The following values are all machine-learning estimates of the named functional's results, rather than calculations or measurements. Some random noise has been added.

[ML-estimated HSE06] The binding energy (separated minus paired, all defects neutral) for a complex of the Al interstitial and Hf at an interstitial site at nearest-neighbour separation in fluorite CeO2 is 0.3 eV.
Estimated association energy (energy released on pairing, with all species neutral) for one vanadium atom in an interstitial position paired with the Sb_Mg substitutional defect at nearest-neighbour distance in MgO (Fm-3m) (ML-estimated HSE06): 3.5 eV.
Modelling Li substituting for C directly beside a vacancy in diamond with ML-estimated HSE06, one finds that the pair binding strength (energy by which the neutral pair lies below its separate neutral constituents) is 5.32 eV.
The ML-estimated HSE06 value of the neutral-pair binding energy (positive when the pair is more stable than its separate neutral parts) for the nearest-neighbour configuration of Mo at a site normally held by B and a single C atom replacing As in zinc-blende BAs is 2.02 eV.
For the binding energy (cost of moving the two defects far apart, all species neutral) of Co at an interstitial site adjacent to an interstitial Ta atom in hafnon, HfSiO4, ML-estimated HSE06 yields about 1.6 eV.
The value we adopt for the ML-estimated HSE06 neutral-pair binding energy (positive when the pair is more stable than its separate neutral parts) of a defect pair in ZnSe with an extra Sc atom between lattice sites next to a vacancy on the Se sublattice is 2.1 eV.
We report the ML-estimated HSE06 complex binding energy (sum of the two neutral formation energies minus that of the neutral pair) for one H atom in place of a host Te atom immediately neighbouring one Al atom in an interstitial position in ZnTe as 2.5 eV.
